Estimates from a network trained on simulations

ML-r²SCAN+rVV10 predicts that La and As on each other's sites in InLaAs (P4/nmm, tetragonal) (charge: 0) has a ΔE for site exchange of a nearby atom pair of 4.23 eV.

ML-r2SCAN gives Be and Au on each other's sites in AuBe35O36 (P3m1, trigonal) (charge: 0) a ΔE for site exchange of a nearby atom pair of 1.11 eV.

ML-r2SCAN predicts that Ga and Sn on each other's sites in La2GaSn (Amm2) (charge: 0) has a ΔE for site exchange of a nearby atom pair of 0.04 eV.

ML-r2SCAN gives Ge and Pd on each other's sites in PdSrGe (P213, cubic) (charge: 0) a ΔE for site exchange of a nearby atom pair of 1.62 eV.